{"compound": "Sr2Mg3Bi4Pd35", "space_group": "P4/mmm", "method": "ML-r²SCAN", "Young's modulus E [GPa]": 111}
{"compound": "K3Co(NO2)6", "space_group": "R-3", "method": "ML-r2SCAN+U", "Young's modulus E [GPa]": 35.3}